Approximate values from a learned model for real and hypothetical materials (not first-principles results)

formula  space group  method  hole density of states mass [m_e]
BaNbSbO6  P21  ML-r²SCAN  7
Na2MgSi  P63/mmc  ML-r²SCAN  2.1
Ba2SbCl  Pnma  ML-r2SCAN+rVV10  2.6
C17H15ClO  P-1  ML-r2SCAN+rVV10  8
Ca3CdON2  P4/mmm  ML-r²SCAN  1.7
clinopyroxene NaScGe2O6  -  ML-r²SCAN  5
ZnGeF4  Pmn21  ML-r2SCAN+U  4
RbKWO4  P21/m  ML-r2SCAN+rVV10  12